Properties predicted by machine learning for possibly hypothetical materials (not simulated directly):

When the neutral point defect V_Te in Sr6Mg2As2Te5 (#166) (Te-rich regime) is calculated with ML-r2SCAN+rVV10, the defect formation energy is 4.6 eV.

When ZnMnAl4Se8(11-1) (#5) is calculated with ML-DFT-r2SCAN, the E_vac − E_VBM is 6.0 eV.

When LaMgZnNbN4 (#9) (at T = 300 K) is calculated with ML-DFT-r2SCAN, the κL (isotopically pure) is 5 W m⁻¹ K⁻¹.

We ran ML-r2SCAN+rVV10 on amorphous Hf52Si32La16 oxynitride with 28% N (remark: a learned potential made the glass) and found that its energy of formation is -2.9 eV/atom.